Machine-learning estimates, not calculations

Formula	Method	Remark	Interface separation energy [J/m²]
P4/mmm BaNb7O9(001) on I4/mmm Ba2ZnN2(001)	estimated r2SCAN+rVV10	this method failed a lab check: work of separation	2.74